Properties predicted by machine learning for known or invented materials

- Ti$_{3}$Al$_{2}$Si$_{4}$ in R$\bar{3}$m, (01$\bar{1}$8) slab: ML-RPBE DFT-RPBE OOH adsorption energy 2.29 eV
- Pt3Sn(111) on ThO2(111) (fluorite structure): ML-r²SCAN+rVV10 with HSE06 band edges n-type Schottky barrier 3.14 eV
- VPd$_{3}$/InGaP$_{2}$(110) stack: ML-r²SCAN with HSE06 band edges (remark: this method failed a lab check) n-type Schottky barrier 0.89 eV
- SnSbAs$_{3}$Ru$_{3}$F$_{28}$ in P$\bar{1}$: ML-r²SCAN electron effective mass m* 30 m₀
- MgVP$_{4}$O$_{12}$ in C2/c: ML-r²SCAN+U ΔH$_{f}$ -2.55 eV per atom
- As in R$\bar{3}$m, dilute Al impurity: ML-r²SCAN+rVV10 heat of solution with respect to the pure elemental solute 0.10 eV
- Nd$_{2}$Te$_{3}$O$_{12}$ in C2/c, (130) slab: an ML model of the study of adsorption in HSE06+D4 (starting from r²SCAN's structures) OH adsorption energy (HSE06+D4) 1.19 eV
- ScInSiO$_{5}$ in P4/mmm, Sc-site Mn: ML-DD-RSH-CAM (remark: further charges may be stable) (0/+) charge transition level above the VBM 1.47 eV